Learned estimates of DFT results for known or invented materials (not first-principles results):

[ML-DFT (r2SCAN)] CuAlSi2N4 [I-4], (110) surface, from the bulk band edges: ionization potential = 5.5 eV